ML-r2SCAN gives Rh5 Sb2 (C2/c) a volume of 15.9 Å^3/atom.

ML-r2SCAN predicts that Mg10AgHg18 (Ama2) has a volume of 21.9 Å^3/atom.

ML-r2SCAN+rVV10 gives Cl6 Na3 Yb1 (R3) a volume of 25.1 Å^3/atom.

ML-r2SCAN predicts that Sc2La2Ga (Immm) has a volume of 27.4 Å^3/atom.

ML-r2SCAN gives In6Co2Te (P21/c) a volume of 23.3 Å^3/atom.

ML-r2SCAN gives Ag1 Sc1 Tb3 Te10 Ti1 Zr1 (Imm2) a volume of 30.9 Å^3/atom.

ML-r2SCAN gives B1 Co1 P1 Ru1 (Pmn2_1) a volume of 10.6 Å^3/atom.

ML-r2SCAN gives Sc2SbTe (R-3m) a volume of 25.6 Å^3/atom.